Within ML-r2SCAN, tetragonal TaMn<sub>3</sub>Zn<sub>4</sub>Ga<sub>2</sub>Fe<sub>4</sub> (I-4m2, No. 119) is found to have a free-carrier plasma frequency of 3.26 eV. Within ML-r2SCAN, rhombohedral La<sub>2</sub>As<sub>6</sub>Ge<sub>3</sub> (R-3c, No. 167) is found to have an unscreened plasma frequency ω<sub>p</sub> from the r²SCAN functional of 1.75 eV. Within ML-r2SCAN, tetragonal Zr<sub>5</sub>Si<sub>2</sub>Sb (I4/mcm, No. 140) is found to have a free-carrier plasma frequency of 2.49 eV. orthorhombic CeNiGa (Pnma, No. 62) was studied in ML-r2SCAN, where its free-carrier plasma frequency equals 1.90 eV. Within ML-r2SCAN, cubic Ta<sub>12</sub>Cr<sub>5</sub>Ga<sub>12</sub>Pt<sub>10</sub> (P-43m, No. 215) is found to have a free-carrier plasma frequency of 1.69 eV. rhombohedral Y<sub>3</sub>Rh<sub>8</sub>In (R3m, No. 160) was studied in ML-r2SCAN, where its free-carrier plasma frequency equals 3.46 eV. rhombohedral Ti<sub>2</sub>Rh<sub>3</sub>Sn<sub>2</sub> (R3m, No. 160) was studied in ML-r2SCAN, where its free-carrier plasma frequency equals 1.61 eV. Within ML-r2SCAN, tetragonal Zr<sub>2</sub>Ge<sub>2</sub>SbTe (P4/mmm, No. 123) is found to have a free-carrier plasma frequency of 4.26 eV. orthorhombic ordered Ba<sub>0.75</sub>Sr<sub>0.125</sub>Ca<sub>0.125</sub> (Amm2, No. 38) was studied in ML-r2SCAN, where its free-carrier plasma frequency equals 1.25 eV. tetragonal Ta<sub>4</sub>AuMo (P4/mmm, No. 123) was studied in ML-r2SCAN, where its free-carrier plasma frequency equals 4.79 eV. orthorhombic CaPtAgAl<sub>5</sub> (Imm2, No. 44) was studied in ML-r2SCAN, where its free-carrier plasma frequency equals 5.12 eV. monoclinic Er<sub>3</sub>Pd<sub>7</sub>P<sub>4</sub> (C2/m, No. 12) was studied in ML-r2SCAN, where its free-carrier plasma frequency equals 2.56 eV. Within ML-r2SCAN, monoclinic Sr<sub>2</sub>Au<sub>2</sub>In (C2/c, No. 15) is found to have a free-carrier plasma frequency of 3.23 eV. cubic Sr<sub>4</sub>Ni<sub>3</sub>H<sub>12</sub> (Im-3m, No. 229) was studied in ML-r2SCAN, where its free-carrier plasma frequency equals 3.90 eV. Within ML-r2SCAN, triclinic In<sub>7</sub>Ga<sub>3</sub>Sn<sub>2</sub>Rh<sub>2</sub> (P-1, No. 2) is found to have a free-carrier plasma frequency of 4.26 eV. monoclinic Zr<sub>9</sub>U<sub>4</sub>CoGe<sub>8</sub>C<sub>9</sub> (C2/m, No. 12) was studied in ML-r2SCAN, where its free-carrier plasma frequency equals 1.86 eV. Within ML-r2SCAN, monoclinic PtGeAs (P2<sub>1</sub>/c, No. 14) is found to have a free-carrier plasma frequency of 1.33 eV. InHf2Bi (Cmcm) was studied in ML-r2SCAN, where its free-carrier plasma frequency equals 2.93 eV. orthorhombic Ca<sub>5</sub>Pd<sub>6</sub>Ag (Amm2, No. 38) was studied in ML-r2SCAN, where its free-carrier plasma frequency equals 3.80 eV. Within ML-r2SCAN, triclinic LiTb<sub>4</sub>Ni (P1, No. 1) is found to have a free-carrier plasma frequency of 1.56 eV. orthorhombic NiPd<sub>5</sub>Al<sub>2</sub> (Pbam, No. 55) was studied in ML-r2SCAN, where its free-carrier plasma frequency equals 3.84 eV. cubic AgCd<sub>2</sub> (Fm-3m, No. 225) was studied in ML-r2SCAN, where its free-carrier plasma frequency equals 8.76 eV. Within ML-r2SCAN, monoclinic La<sub>2</sub>Lu<sub>2</sub>Al<sub>3</sub>Si<sub>3</sub>Pt<sub>14</sub> (Cm, No. 8) is found to have a free-carrier plasma frequency of 2.93 eV. Within ML-r2SCAN, Sr7Ag3Sn15Pt14 (P6/mmm) is found to have a free-carrier plasma frequency of 3.51 eV.